Learned estimates of DFT results (not calculations)

With ML-r2SCAN, we obtain for orthorhombic ThZnAl4 (No. 63) an interband ε2 (1.5 eV) of 41.1.
With ML-r2SCAN, we obtain for YMoRh6 (P-6m2) an interband ε2 (1.5 eV) of 48.5.
With ML-r2SCAN, we obtain for monoclinic Y5Si2Sn3Te3S2 (No. 5) an interband ε2 (1.5 eV) of 11.3.
With ML-r2SCAN, we obtain for tetragonal Y5Sn4Ni (No. 123) an interband ε2 (1.5 eV) of 18.7.
Calculations on tetragonal BaNi2GaAs (No. 107) with ML-r2SCAN yield an interband ε2 (1.5 eV) of 14.6.
With ML-r2SCAN, we obtain for orthorhombic SrPt4Te4 (No. 55) an interband ε2 (1.5 eV) of 16.5.
With ML-r2SCAN, we obtain for Zn8Ni3Sb3Ir18 (P4/mmm) an interband ε2 (1.5 eV) of 37.2.
Calculations on monoclinic Y5SiTe5 (No. 12) with ML-r2SCAN yield an interband ε2 (1.5 eV) of 4.11.
Calculations on Ce3SrO (Cmcm) with ML-r2SCAN yield an interband ε2 (1.5 eV) of 24.2.
With ML-r2SCAN, we obtain for tetragonal Hf4CuAs (No. 124) an interband ε2 (1.5 eV) of 24.5.
Calculations on rhombohedral MgCa2PdPt6B2 (No. 166) with ML-r2SCAN yield an interband ε2 (1.5 eV) of 31.1.
Calculations on cubic V6CrPd (No. 200) with ML-r2SCAN yield an interband ε2 (1.5 eV) of 49.6.
With ML-r2SCAN, we obtain for trigonal GaSi2SnGe8As4 (No. 164) an interband ε2 (1.5 eV) of 4.72.
Calculations on orthorhombic Sr2GaAl (No. 38) with ML-r2SCAN yield an interband ε2 (1.5 eV) of 15.5.
With ML-r2SCAN, we obtain for trigonal Pd4SnSi3 (No. 164) an interband ε2 (1.5 eV) of 19.2.
Calculations on orthorhombic Mn4SiAsP2 (No. 25) with ML-r2SCAN yield an interband ε2 (1.5 eV) of 22.4.
Calculations on monoclinic Sr3Ir4Ge4 (No. 4) with ML-r2SCAN yield an interband ε2 (1.5 eV) of 17.7.
With ML-r2SCAN, we obtain for tetragonal ScAl2Si (No. 139) an interband ε2 (1.5 eV) of 28.5.
With ML-r2SCAN, we obtain for La2Mg12Ag5 (R-3m) an interband ε2 (1.5 eV) of 20.8.
With ML-r2SCAN, we obtain for orthorhombic Sc2RuIrAl (No. 44) an interband ε2 (1.5 eV) of 19.8.
Calculations on orthorhombic Mn2NiAs (No. 38) with ML-r2SCAN yield an interband ε2 (1.5 eV) of 24.2.
With ML-r2SCAN, we obtain for tetragonal LaPd4In6 (No. 121) an interband ε2 (1.5 eV) of 29.9.
Calculations on tetragonal TaGe (No. 129) with ML-r2SCAN yield an interband ε2 (1.5 eV) of 25.9.
Calculations on tetragonal Ca2HfBi5 (No. 139) with ML-r2SCAN yield an interband ε2 (1.5 eV) of 26.8.